Machine-learning estimates, not calculations

[ML-r2SCAN+rVV10] Cmcm BaPd(010) on P4/nmm ZrSiS(001): work of separation W_sep = 1 J/m²
[ML-r2SCAN+rVV10] Sr3SiO(100) [Pnma] with a Ba2ZnAs2(010) [Ibam] overlayer: work of separation W_sep = 0.7 J/m²
[ML-r2SCAN+rVV10] NaErS2(0001) [R-3m] with a HfO2(10-1) [P21/c] overlayer: work of separation W_sep = 0.7 J/m²
[ML-r2SCAN+rVV10] P63/mmc Sr(10-11) on P4/mbm Mo3B2(110): work of separation W_sep = 2.4 J/m²
[ML-r2SCAN+rVV10] Mo3Ga(111) [Pm-3n] with an Ir4Si5(10-1) [P21/m] overlayer: work of separation W_sep = 4.2 J/m²
[ML-r2SCAN+rVV10] V2MoO8(010) [Cmm2] with a MgGeP2(110) [I-42d] overlayer: work of separation W_sep = 1.3 J/m²
[ML-r2SCAN+rVV10] Ti-ended Ti2AlN(0001) (211 MAX type)–Ca(001) interface (remark: this method has passed no lab check, and failed one on pairs that react): work of separation W_sep = 2.3 J/m²
[ML-r2SCAN+rVV10] InS(100) [Pnnm] with a KZnF3(100) [Pm-3m] overlayer: work of separation W_sep = 0.3 J/m²
[ML-r2SCAN+rVV10] I4/mmm NbGa3(112) on Pm-3m K3OI(100) (remark: this method failed a lab check: work of separation): work of separation W_sep = 1.8 J/m²
[ML-r2SCAN+rVV10] SrZrO3(110) [Pm-3m] with a NbIr(110) [P4/mmm] overlayer (remark: this method failed a lab check: work of separation): work of separation W_sep = 2.2 J/m²
[ML-r2SCAN+rVV10] Na4OI2(001) [I4/mmm] with a KO(010) [Cmce] overlayer: work of separation W_sep = 0.4 J/m²
[ML-r2SCAN+rVV10] Fm-3m Rh2P(111) on Pm-3m LaSn3(100): work of separation W_sep = 2.5 J/m²
[ML-r2SCAN+rVV10] Ag2BaSnS4(010) [I222] with a Ti2AlN(0001) [P63/mmc] overlayer (remark: this method failed a lab check: work of separation): work of separation W_sep = 3 J/m²
[ML-r2SCAN+rVV10] AlF3(11-20) [R-3c] with a MgCu2(110) [Fd-3m] overlayer (remark: this method failed a lab check: work of separation): work of separation W_sep = 0.8 J/m²
[ML-r2SCAN+rVV10] MgF2(101) (rutile type)–Sn(100) interface (remark: this method failed a lab check: a work of adhesion's change between two substrates): work of separation W_sep = 0.3 J/m²
[ML-r2SCAN+rVV10] SrSn(001) [Cmcm] with a W(100) [Im-3m] overlayer: work of separation W_sep = 2.3 J/m²